Machine-learning estimates for possibly hypothetical materials (not first-principles results):

Q: What does ML-r²SCAN+rVV10 give for CSe (space group P6₃/mmc, #194)?
A: The Tr(κ_L)/3 of the isotopically pure material at 300 K (BTE, r2SCAN functional) is 34 W/mK.

Task: estimate the ML-r²SCAN+rVV10 result for Mg₇Be₁₄SiHg₁₄Te₃₇ (space group Pm, #6) (temperature: 300).
Answer: Tr(κ_L)/3 of the isotopically pure material at 300 K (BTE, r2SCAN functional) 0.8 W/mK

Task: estimate the ML-r²SCAN+rVV10 result for ZnAlTlSe₃S (space group P1, #1) (T = 300 K).
Answer: k_L (no isotope scattering) 3 W/mK

Task: estimate the ML-DFT (r2SCAN) result for RaSbAsO₆ (space group P312, #149) (T = 300 K).
Answer: k_L (no isotope scattering) 8 W/mK

Q: What does ML-r²SCAN+rVV10 give for Cd₂SiTe₄ (space group Pc, #7)?
A: The Tr(κ_L)/3 of the isotopically pure material at 300 K (BTE, r2SCAN functional) is 1.8 W/mK.

Q: What does ML-DFT (r2SCAN) give for PbCuAsO₄ (space group P1̄, #2) (T = 300 K)?
A: The k_L (no isotope scattering) is 1.6 W/mK.

Task: estimate the ML-r²SCAN+rVV10 result for Fr₄Sr₁₂Li₃Mg₂Bi₃Te₁₃ (space group Pnma, #62) (T = 300 K).
Answer: k_L (no isotope scattering) 0.9 W/mK

Task: estimate the ML-DFT (r2SCAN) result for Ag6Se2S (space group C2/c).
Answer: Tr(κ_L)/3 of the isotopically pure material at 300 K (BTE, r2SCAN functional) 0.4 W/mK

Q: What does ML-DFT (r2SCAN) give for LiIn₃AlAs₃Se₂ (space group Imm2, #44) (T = 300 K)?
A: The k_L (no isotope scattering) is 9 W/mK.

Task: estimate the ML-r²SCAN+rVV10 result for Ca2CuZn2P3 (space group P41).
Answer: Tr(κ_L)/3 of the isotopically pure material at 300 K (BTE, r2SCAN functional) 3 W/mK

Q: What does ML-DFT (r2SCAN) give for Cs₂NpB₂O₇ (space group C2/c, #15) (T = 300 K)?
A: The k_L (no isotope scattering) is 1.2 W/mK.

Q: What does ML-DFT (r2SCAN) give for Ca₃Si₂B₆O₁₆ (space group I4₁22, #98) (T = 300 K)?
A: The k_L (no isotope scattering) is 5 W/mK.

Task: estimate the ML-r²SCAN+rVV10 result for calcium zinc oxysulfide (space group Pnma, #62) (T = 300 K).
Answer: k_L (no isotope scattering) 5 W/mK

Task: estimate the ML-DFT (r2SCAN) result for Lu2ScGaO6 (space group P21/c) (temperature: 300).
Answer: Tr(κ_L)/3 of the isotopically pure material at 300 K (BTE, r2SCAN functional) 5 W/mK

Task: estimate the ML-DFT (r2SCAN) result for ZIS (space group Pnn2, #34) (T = 300 K).
Answer: k_L (no isotope scattering) 6 W/mK

Q: What does ML-DFT (r2SCAN) give for NiNb₂N₄ (space group P2/c, #13) (T = 300 K)?
A: The k_L (no isotope scattering) is 10 W/mK.

Q: What does ML-DFT (r2SCAN) give for GaPSeS₃ (space group P1, #1) (T = 300 K)?
A: The k_L (no isotope scattering) is 6 W/mK.

Q: What does ML-r²SCAN+rVV10 give for Cs₂K₄AlSb₃ (space group P2₁/m, #11) (T = 300 K)?
A: The k_L (no isotope scattering) is 0.4 W/mK.

Q: What does ML-DFT (r2SCAN) give for LaGaF₆ (space group R3̄m, #166) (T = 300 K)?
A: The k_L (no isotope scattering) is 2.4 W/mK.

Task: estimate the ML-r²SCAN+U result for Cs₈Na₃Fe₄AgF₂₄ (space group Pnma, #62) (T = 300 K).
Answer: k_L (no isotope scattering) 0.7 W/mK

Q: What does ML-DFT (r2SCAN) give for Mg₃MoW₂O₁₂ (space group Cmmm, #65) (T = 300 K)?
A: The k_L (no isotope scattering) is 6 W/mK.

Task: estimate the ML-DFT (r2SCAN) result for Be3Al8ZnGe4N16 (space group Immm) (temperature: 300).
Answer: Tr(κ_L)/3 of the isotopically pure material at 300 K (BTE, r2SCAN functional) 40 W/mK

Task: estimate the ML-r²SCAN+rVV10 result for AgCdGaTe₃ (space group I4̄2d, #122) (temperature: 300).
Answer: Tr(κ_L)/3 of the isotopically pure material at 300 K (BTE, r2SCAN functional) 1.5 W/mK

Q: What does ML-r²SCAN+U give for KV(PO₄)₂ (space group R3̄, #148) (T = 300 K)?
A: The k_L (no isotope scattering) is 2.6 W/mK.